Within ML-r²SCAN with HSE06 band edges, a H$_{\mathrm{O}}$ center in tetragonal Sm$_2$Ti$_2$O$_5$S$_2$ (I4/mmm) (in the growth that favours it most) (remark: further charges may be stable) is found to have an E$_{form}$ (E$_F$ at midgap) of 0.60 eV.
Within ML-r²SCAN with HSE06 band edges, N on S's site in Cu2MgSiS4 (Pmn21) (in the growth that favours it most) (remark: further charges may be stable) is found to have an E$_{form}$ (E$_F$ at midgap) of 1.61 eV.
Within ML-r²SCAN with HSE06 band edges, a La$_{\mathrm{Ba}}$ center in trigonal BaSr$_2$O$_3$ (P$\bar{3}$m1) (in the growth that favours it most) (remark: further charges may be stable) is found to have an E$_{form}$ (E$_F$ at midgap) of -1.90 eV.
Within an ML model of the study of a defect (r²SCAN, against HSE06's band edges), a H$_{\mathrm{i}}$ center in famatinite In$_{0.25}$Ga$_{0.75}$As (remark: further charges may be stable) is found to have a defect formation enthalpy at mid-gap E$_F$ under the growth conditions most favourable to the defect of 1.93 eV.